Pr4Al5Zn5Cr3Rh3 [P4/mmm]
functional: ML-r²SCAN
plasma energy: 2.3 eV

CuS [P63/mmc], (11-22) surface
functional: ML-r²SCAN
specific surface energy: 0.4 J m-2

bilayer Ca$_{2}$CuO$_{2}$I$_{2}$
functional: ML-r2SCAN+rVV10
remark: this method failed a lab check
energy per unit area required to separate the layers: 0.25 J m-2

film of hexagonal NbB$_{2}$ (10-11) on rock-salt ThP (100)
functional: ML-r2SCAN+rVV10
remark: this method failed a lab check
work per unit area to separate the interface into two free surfaces: 2.0 J m-2

cubic Rb$_{2}$Se (110) covered by tetragonal SrWO$_{4}$ (101)
functional: ML-r2SCAN+rVV10 with HSE06 band edges
valence band lineup (SrWO$_{4}$ measured from Rb$_{2}$Se): -2.9 eV

LaScP2 [I-42d]
functional: ML-HSE
static dielectric constant κ: 19

Hf3GeO8 [P-1], O migration by the vacancy mechanism, charge: -2, path: the easiest
functional: ML-r2SCAN on a learned potential's paths
activation energy for migration: 0.8 eV

BaHg$_{4}$F$_{12}$ [Im-3m, No. 229]
functional: ML-r²SCAN
plasma energy: 2.8 eV

In$_{0.125}$Al$_{0.875}$As–Al$_{0.625}$Ga$_{0.375}$As$_{0.6875}$P$_{0.3125}$ heterointerface (substrate: GaAs(001))
functional: ML-HSE06 + spin-orbit coupling
remark: this method failed a lab check
valence band lineup (In$_{0.125}$Al$_{0.875}$As measured from Al$_{0.625}$Ga$_{0.375}$As$_{0.6875}$P$_{0.3125}$): 0.0 eV

Sc$_{5}$Al$_{3}$Ga$_{3}$Co [P2$_{1}$/m, No. 11]
functional: ML-r²SCAN
estimated energy band gap: 0.0 eV

SrMg2Mo2O9 [Pm]
functional: ML-HSE
static dielectric constant κ: 9

amorphous Ni$_{34}$Ti$_{24}$Fe$_{23}$P$_{19}$
functional: ML-r²SCAN
remark: a learned potential made the glass; the modulus is about 15% above a fully relaxed glass's
Young's modulus of elasticity: 140 GPa

Y$_{3}$ONS$_{2}$ [C2/m, No. 12], H at an interstitial site, under the most favorable growth conditions for the defect
functional: ML-r2SCAN with HSE06 band edges
remark: further charges may be stable
formation energy with the Fermi level at midgap: 0.4 eV

K0.5Na0.5TaO3/LaSc0.25In0.75O3 on La0.5Y0.5LuO3(001)
functional: an ML model of a dielectric-dependent hybrid + spin-orbit coupling
remark: this method failed a lab check
conduction band lineup (LaSc$_{0.25}$In$_{0.75}$O$_{3}$ measured from K$_{0.5}$Na$_{0.5}$TaO$_{3}$): 1.8 eV

tungsten (W) [Pm-3n, No. 223], dilute S impurity
functional: ML-r²SCAN
solution energy relative to the elemental solute: 2.3 eV

Rb2B12H12 [Fm-3], at 300 K
functional: ML-r²SCAN
k$_{L}$ (no isotope scattering): 1.1 W/(m·K)

YLuWI$_{2}$O$_{4}$ [P2, No. 3]
functional: ML-GW (G0W0 from r2SCAN)
estimated energy band gap: 2.0 eV

Re(0001) on TiSi(210) (FeB structure)
functional: ML-r2SCAN+rVV10
remark: this method failed a lab check
reversible work per unit area to separate the interface into two free surfaces: 4.2 J m-2

Be$_{2}$V$_{6}$Fe$_{21}$Au$_{4}$ [C2/m, No. 12]
functional: ML-r²SCAN
G: 69 GPa

HgP$_{2}$ [C2/c, No. 15], C substituting for P
functional: an ML model of the study of a defect (r2SCAN, against HSE06's band edges)
remark: further charges may be stable
defect formation enthalpy at mid-gap E$_{F}$ under the growth conditions most favourable to the defect: 2.2 eV

LiNiGa$_{2}$ (110) surface [Fm-3m, No. 225]
functional: ML-RPBE
adsorption energy of atomic hydrogen at the GGA-RPBE level: 0.0 eV

LiZr$_{2}$N$_{3}$ [Immm, No. 71], neutral missing N atom, N-rich limit
functional: ML-r²SCAN
ΔE$_{f}$: 2.9 eV

Th2ZrO6 [C2/c], (110) surface
functional: ML-GGA-PBEsol
specific surface energy: 1.1 J m-2

Lu$_{3}$ScFe$_{8}$Ni$_{20}$ [Fmmm, No. 69]
functional: ML-r²SCAN
bulk elastic modulus: 167 GPa